About these data: all values are estimated by a machine-learned model of the named method and are neither calculated nor measured. Some random noise has been added.

Based on surrogate HSE06, the neutral-interstitial binding energy for a single boron interstitial attached to the dopant-decorated vacancy Te4V in diamond cubic Si is estimated at about 0.79 eV.
Method: surrogate HSE06; property: binding energy (positive if they attract) (between neutral defects); structure: Hf on Ge's site next to Te on Ge's site in diamond-cubic Ge (Fd-3m); value: 1.5 eV.
The value we adopt for the surrogate HSE06 E_bind (neutral pair from neutral constituents, energy cost of separating the pair) of a Pd dopant on a Ge site complexed with a Ca dopant on a Ge site in zincblende Si0.5Ge0.5 (an ordered alloy) is about 1.0 eV.
What does surrogate HSE06 give for the total cluster binding energy of a vacancy with two Mg and two Se on neighbouring lattice sites in silicon-I (remark: all defects neutral)? 8.69 eV.
Q: What is the surrogate HSE06 interstitial-to-cluster binding energy for a single oxygen interstitial trapped by a vacancy whose nearest neighbours include three P in diamond-cubic Ge (Fd-3m) (remark: all defects neutral)? A: 1.11 eV.
For a Cu–S defect pair (Cu_{i}–S_{Ge}) in zinc-blende SiGe (ordered arrangement of the alloy atoms), the association energy (neutral pair from neutral constituents, > 0 is attractive) at the surrogate HSE06 level of theory is about 0.56 eV.
At the surrogate HSE06 level, the interstitial detachment energy (cost of moving the added interstitial far from the cluster, all species neutral) for an extra iron atom between lattice sites trapped by a complex of one vacancy and two Ga on adjoining lattice sites in diamond cubic Si (Fd-3m) is 2.4 eV.
[surrogate HSE06] The incremental interstitial binding energy for one zinc atom in an interstitial position attached to a vacancy with two N on neighbouring lattice sites in elemental silicon (remark: all defects neutral) is 3.8 eV.
Evaluating the binding energy of the complex for neutral defects (isolated defects minus complex) for a defect pair of substitutional Se and substitutional Si (SeGe–SiGe) in diamond-cubic Ge with surrogate HSE06 gives 0.7 eV.
For the total association energy (energy released when the vacancy and all dopants come together, all species neutral) of the Ge2PV complex in diamond cubic Si (Fd-3m), surrogate HSE06 yields 2.7 eV.
The entry for the Co-La pair (Co_i–La_Si) in diamond cubic elemental silicon records the surrogate HSE06 binding energy (positive if they attract) (between neutral defects) as 2.2 eV.
Note that the surrogate HSE06 binding energy (> 0 is attractive) for neutral pair from neutral constituents for Sr_Ge-Pd_i in diamond-cubic Ge (Fd-3m) is about 1.6 eV.
System: a complex of a substitutional Sc impurity and interstitial Nb (Sc_Si–Nbᵢ) in elemental silicon-I; functional: surrogate HSE06; E_bind for neutral defects (> 0 is attractive): 2.5 eV.
Here the binding energy (positive if they attract) (between neutral defects) for Fe on Ge's site next to Ru on Ge's site in diamond-cubic Ge (Fd-3m) is given by surrogate HSE06 as 0.71 eV.
When vanadium in an interstitial position next to a calcium dopant on a germanium site in zincblende SiGe (chemically ordered alloy) is treated with surrogate HSE06, the E_b for neutral pair from neutral constituents (isolated defects minus complex) is 2.1 eV.
